Estimates, from a fitted model

The room-temperature ML-estimated electrical resistivity of In2Rh3 comes to 19.4 μΩ cm.